Surrogate-model predictions

a film of L12 Ni₃Si (110) on cubic YSe (100) was studied in estimated r2SCAN+rVV10, where its work of separation equals 2.6 J/m².